Rough figures, taken from calculations and perturbed at random

formula, system, theory, binding energy for all-neutral constituents [eV]
β-Ga2O3, Si on the Ga sublattice in the first coordination shell of the Be_Ga substitutional defect, approximate HSE06, 3.07